A fitted model's guesses for real and hypothetical materials:

Task: estimate the ML-DFT-r2SCAN result for melt-quenched amorphous Mo0.76Ta0.24 (remark: a learned potential made the glass; the modulus is about 15% above a fully relaxed glass's).
Answer: Young's modulus of elasticity 161 GPa

Q: What does ML-r2SCAN+rVV10 give for glassy Al0.5Nb0.38Hf0.12O1.94 (remark: a learned potential made the glass)?
A: The Young's modulus of elasticity is 118 GPa.

Q: What does ML-r2SCAN+rVV10 give for glassy Se0.51Sb0.4Ag0.09 (remark: a learned potential made the glass)?
A: The Young's modulus of elasticity is 22.8 GPa.

Q: What does ML-r2SCAN+rVV10 give for glassy Hf0.69Al0.28Nb0.03O1.88 (remark: a learned potential made the glass)?
A: The Young's modulus of elasticity is 152 GPa.

Task: estimate the ML-r2SCAN+rVV10 result for glassy Hf0.44Si0.3Al0.26O1.87 (remark: a learned potential made the glass).
Answer: Young's modulus of elasticity 116 GPa

Task: estimate the ML-r2SCAN+rVV10 result for glassy YAlOx (Y:Al = 55:45) (remark: a learned potential made the glass).
Answer: Young's modulus of elasticity 120 GPa

Task: estimate the ML-r2SCAN+rVV10 result for amorphous Zn78Se17Sn5 oxide (remark: a learned potential made the glass).
Answer: Young's modulus of elasticity 84 GPa

Task: estimate the ML-r2SCAN+rVV10 result for amorphous La77Te23 oxide (remark: a learned potential made the glass).
Answer: Young's modulus of elasticity 65 GPa